Estimated by a model fitted to DFT

wurtzite GaN (P63mc), As on N's site next to Se on N's site; surrogate DFT-HSE06 (remark: shallow levels aren't counted); charge-state transition level (2+/+) under the CBM: 2.91 eV